Machine-learning estimates for materials that may not exist (not calculations)

ML-r2SCAN+rVV10 run on Sn2HgMgP4 in I-4, no. 82, T = 300 K finished: lattice part of the thermal conductivity along c = 4 W/mK
ML-r²SCAN run on ZnVO3F in P-1, at 300 K finished: lattice part of the thermal conductivity along c = 2.6 W/mK
ML-r²SCAN run on Sr2CuSeO6 in I4/m, at 300 K finished: lattice part of the thermal conductivity along c = 2.4 W/mK
ML-r²SCAN run on SrSnF6 in R-3, at 300 K finished: lattice part of the thermal conductivity along c = 1.1 W/mK